Surrogate-model predictions

| Formula | Functional | Remark | Work of separation [J/m²] |
|---|---|---|---|
| tetragonal Sn(101)/rhombohedral Bi(0001) | ML-predicted r2SCAN+rVV10 | - | 0.56 |
| cubic NiAl(110)/cubic Ca(110) | ML-predicted r2SCAN+rVV10 | - | 1.77 |
| tetragonal TaP(103)/cubic AuZn(110) | ML-predicted r2SCAN+rVV10 | - | 1.76 |
| V(110)/Nb2O5(110) (B-type pentoxide structure) interface | ML-predicted r2SCAN+rVV10 | this method failed a lab check: a work of adhesion's change between two substrates | 3.11 |
| I41/amd Sn(100) on Pnma LaRhO3(001) | ML-predicted r2SCAN+rVV10 | this method failed a lab check: work of separation | 1.75 |
| cubic MgPd(111)/cubic VTc(110) | ML-predicted r2SCAN+rVV10 | - | 3.52 |
| tetragonal TaNi2(001)/tetragonal Ta3B2(110) | ML-predicted r2SCAN+rVV10 | - | 5.02 |
| Ag(111)/SrF2(111) (fluorite structure) interface | ML-predicted r2SCAN+rVV10 | this method failed a lab check: a work of adhesion's change between two substrates | 0.43 |
| Pd(001)/V-terminated SrVO3(001) (cubic perovskite structure) interface | ML-predicted r2SCAN+rVV10 | this method has passed no lab check, and failed one on pairs that react | 1.69 |
| cubic LiZn(110)/cubic HfB12(110) | ML-predicted r2SCAN+rVV10 | - | 3.27 |
| tetragonal TiAl3(001)/hexagonal WC(11-20) | ML-predicted r2SCAN+rVV10 | - | 4.48 |
| I-42d CuGaSe2(101) on F-43m NbFeSb(110) | ML-predicted r2SCAN+rVV10 | - | 1.66 |
| cubic YPt3(110)/rhombohedral CuGaO2(01-12) | ML-predicted r2SCAN+rVV10 | this method failed a lab check: work of separation | 1.73 |
| Ag(111)/AlN(10−10) (wurtzite structure) interface | ML-predicted r2SCAN+rVV10 | this method failed its lab check | 1.52 |
| hexagonal LiPd(10-11)/hexagonal Be(0001) | ML-predicted r2SCAN+rVV10 | - | 2.86 |
| trigonal PtTe2(0001)/tetragonal KAgO(110) | ML-predicted r2SCAN+rVV10 | this method failed a lab check: work of separation | 0.36 |
| cubic Ir(110)/monoclinic MgWO4(010) | ML-predicted r2SCAN+rVV10 | this method failed a lab check: work of separation | 1.02 |
| Al(001) on NiSi(011) (MnP structure) | ML-predicted r2SCAN+rVV10 | this method has passed no lab check, and failed one on pairs that react | 2.44 |
| cubic ScB12(100)/hexagonal Sr(0001) | ML-predicted r2SCAN+rVV10 | - | 2.35 |
| hexagonal Y5Si3(10-10)/cubic ZrCoBi(110) | ML-predicted r2SCAN+rVV10 | this method failed a lab check: work of separation | 2.44 |
| Fm-3m LiI(111) on Fm-3m SrS(100) | ML-predicted r2SCAN+rVV10 | - | 0.52 |
| cubic PrHg(110)/cubic NbN(100) | ML-predicted r2SCAN+rVV10 | - | 1.82 |
| Pm-3m MgAu(110) on I-42d CuBSe2(101) | ML-predicted r2SCAN+rVV10 | this method failed a lab check: work of separation | 1.14 |
| orthorhombic BaCu4S3(011)/cubic BaSnO3(110) | ML-predicted r2SCAN+rVV10 | - | 1.07 |